| Compound | Space group | Functional | Remark | Result |
|---|---|---|---|---|
| interface between bismuth(0001) and zirconium silicate (100) | - | ML-r2SCAN+rVV10 with HSE06 band edges | - | E_c − E_F at the interface 1.91 eV |
| Re3Y on amorphous ZrO2 with 7 O/nm² between them | - | ML-DFT-r2SCAN | a learned potential made the glass; this method failed a lab check | effective work function of the metal on the dielectric 3.69 eV |
| Sb3O4Cl | Pc | ML-DFT-r2SCAN | without LO-TO splitting | ω_max(Γ) 740 1/cm |
| amorphous SiO2/HfO2 with an oxide layer of Nb, at 10.9×10¹⁴ cations/cm² | - | ML-DFT-r2SCAN | a learned potential made the glass; this method failed a lab check; the HfO2 is largely crystalline | gate threshold voltage shift -0.238 V |